Source of all values: a machine-learned model estimating the named method's output, not calculations or measurements. Some random noise has been added.

ML-predicted HSE06 neutral binding energy (referenced to the two isolated neutral defects, positive if pairing is favoured) for the N interstitial with an extra Zn atom between lattice sites as its nearest neighbour in hexagonal La2O3: 4.3 eV.
What does ML-predicted HSE06 give for the pair binding energy (energy of the isolated neutral defects minus that of the neutral pair) of an adsorbed Cr atom and the V_W defect on neighbouring sites in monolayer WSe2? 5.4 eV.
For the binding energy of C occupying one N site and the Nb_i defect in adjacent positions in the cubic BN lattice (remark: all defects neutral), ML-predicted HSE06 yields about 4.76 eV.
The binding energy (energy released when two neutral defects form a neutral pair) obtained with ML-predicted HSE06 for one Pd atom in an interstitial position directly beside Zn at an interstitial site in rutile GeO2 is 0.7 eV.
In the ML-predicted HSE06 description of the nearest-neighbour pair of the Sb_As substitutional defect and an extra Sc atom between lattice sites in zinc-blende BAs (remark: all defects neutral), the defect-pair binding energy is 0.55 eV.
With ML-predicted HSE06, the neutral-state binding energy for rutile TiO2 with Ti at an interstitial site sitting right next to one Cr atom in place of a host Ti atom is 2.5 eV.
Question: For Ru at an interstitial site with the H interstitial as its nearest neighbour in anatase TiO2 (remark: all defects neutral), what is the pairwise binding energy in ML-predicted HSE06? Answer: about 0.8 eV.
When an empty O lattice site paired with substitutional C on the O site at nearest-neighbour distance in bixbyite Sc2O3 is treated with ML-predicted HSE06, the binding energy (separated minus paired, all defects neutral) is 2.8 eV.
Within ML-predicted HSE06, the pair binding energy for Cd substituting for In and an interstitial Mn atom in adjacent positions in the InP lattice (remark: all defects neutral) comes to about 1.8 eV.
ML-predicted HSE06 | the first-neighbour pair formed by C at a site normally held by Si and Ge at a site normally held by Si in Si2N2O | neutral-pair binding energy (positive when the pair is more stable than its separate neutral parts) | 0.9 eV
Note that the ML-predicted HSE06 binding energy (separated minus paired, all defects neutral) for F at a site normally held by O and the Pt interstitial on neighbouring sites in MgO (Fm-3m) is about 1.7 eV.
Using ML-predicted HSE06, we find that the pair binding energy for the nearest-neighbour pair of a single Ru atom replacing Zr and Re substituting for Zr in ZrO2 (remark: all defects neutral) is about 1.2 eV.
For a system consisting of Cl at a site normally held by S and substitutional Sb on the S site on neighbouring sites in bulk 2H-MoS2, the ML-predicted HSE06 binding energy (cost of moving the two defects far apart, all species neutral) is about 1.08 eV.
